Neural-network predictions for known or invented materials (not simulated directly).

ML-r2SCAN run on SrYb(OH)2Cl2 (P3m1, No. 156), temperature: 300 K finished: phonon thermal conductivity = 1.8 W/m·K
ML-r2SCAN run on AgMnO4 (I41/a, No. 88), temperature: 300 K finished: phonon thermal conductivity = 1.1 W/m·K
ML-r2SCAN run on Ca2NbN3 (C2/c), at 300 K finished: phonon thermal conductivity = 6 W/m·K
ML-r2SCAN run on K2SrOsO6 (I4/m, No. 87), temperature: 300 K finished: phonon thermal conductivity = 1.3 W/m·K
ML-r2SCAN run on Al6(BSe3)5F3 (P63/m, No. 176), temperature: 300 K finished: phonon thermal conductivity = 2.7 W/m·K
ML-r2SCAN run on MnSc2SeS3 (P1, No. 1), temperature: 300 K finished: phonon thermal conductivity = 3.5 W/m·K
ML-r2SCAN+U+rVV10 run on TiNi2Sn5F18 (R-3, No. 148), temperature: 300 K finished: phonon thermal conductivity = 1.0 W/m·K
ML-r2SCAN+rVV10 run on Li2HgGeTe4 (I-4), at 300 K finished: phonon thermal conductivity = 1.0 W/m·K
ML-r2SCAN+rVV10 run on ZrBr3 (C2/m, No. 12), temperature: 300 K finished: phonon thermal conductivity = 1.6 W/m·K
ML-r2SCAN run on Sr2Ca3VCoN6 (P63/m, No. 176), temperature: 300 K finished: phonon thermal conductivity = 3.3 W/m·K
ML-r2SCAN run on Cu3O2Cl2 (P42, No. 77), temperature: 300 K finished: phonon thermal conductivity = 3.1 W/m·K
ML-r2SCAN+U+rVV10 run on CoO2 (C2/m, No. 12), temperature: 300 K finished: phonon thermal conductivity = 142 W/m·K
ML-r2SCAN+rVV10 run on CdAs4Sb4Se (R3m, No. 160), temperature: 300 K finished: phonon thermal conductivity = 1.9 W/m·K
ML-r2SCAN run on BaSiSe2S (Pmn21, No. 31), temperature: 300 K finished: phonon thermal conductivity = 0.9 W/m·K
ML-r2SCAN run on Sr2Ta3NbO6 (F-43m, No. 216), temperature: 300 K finished: phonon thermal conductivity = 11 W/m·K
ML-r2SCAN+rVV10 run on YPSe2S2 (P-1, No. 2), temperature: 300 K finished: phonon thermal conductivity = 1.9 W/m·K
ML-r2SCAN+U+rVV10 run on RbNiCl3 (P63/mmc), at 300 K finished: phonon thermal conductivity = 1.5 W/m·K
ML-r2SCAN+rVV10 run on Na2PtCl4 (P4/mmm), at 300 K finished: phonon thermal conductivity = 1.2 W/m·K
ML-r2SCAN run on InF3 (R-3c), at 300 K finished: phonon thermal conductivity = 5 W/m·K
ML-r2SCAN+rVV10 run on Ni2PtS6 (C2/m), at 300 K finished: phonon thermal conductivity = 48 W/m·K
ML-r2SCAN run on MgCd7Bi8Cl8O16 (Cmcm), at 300 K finished: phonon thermal conductivity = 1.5 W/m·K
ML-r2SCAN run on C9H20N4 (Cmc21, No. 36), temperature: 300 K finished: phonon thermal conductivity = 1.5 W/m·K
ML-r2SCAN+U+rVV10 run on Zr12Pd3PtO32 (Pnma, No. 62), temperature: 300 K finished: phonon thermal conductivity = 3.5 W/m·K
ML-r2SCAN run on Zn3Si2Ge6O19 (Pbam, No. 55), temperature: 300 K finished: phonon thermal conductivity = 8 W/m·K